Calculated results with some random noise added

We ran approximate r2SCAN meta-GGA on Hf-vacancy-assisted migration of Hf-site Zr in monoclinic HfO2 (q=-4) and found that its migration barrier (along [0 0 1]) is 2.86 eV.